A fitted model's guesses (not calculations)

ML-r2SCAN run on Zr3CoP2 in Pnma finished: energy change from FM to the most stable non-FM ordering = -4 meV per magnetic atom
ML-r2SCAN with HSE06 band edges run on orthorhombic SrCaGe in Pnma, orthorhombic, Ge interstitial, optimal growth conditions for forming the defect (remark: further charges may be stable) finished: charge-state +2 formation energy (E_F at the VB maximum) = 1.34 eV
ML-r2SCAN run on triclinic La₁₃Zn₂ in P1̄, triclinic finished: mass density = 6.13 g/cm3
ML-r2SCAN+U run on monoclinic NiPdGaF₆ in C2/c, monoclinic, evaluated at temperature T = 300 K finished: lattice contribution to the thermal conductivity with 100 nm grains = 2.36 W/(m·K)
ML-r2SCAN+rVV10 and r2SCAN run on BiLaTe3 in R3m finished: largest energy harvesting figure of merit e_31,f²/ε = 0.87 GPa
ML-r2SCAN run on triclinic Rb₄Re₂O₉ in P1, triclinic finished: cohesive energy of the solid = 4.91 eV atom⁻¹
ML-r2SCAN+rVV10 run on TiO (201̄) (C2/m) grown on Au (111) (Fm3̄m) finished: junction contact potential = -2.44 eV
ML-r2SCAN+rVV10 run on tetragonal LaYSc in I4/mmm, tetragonal finished: largest principal value of ω_p = 3.29 eV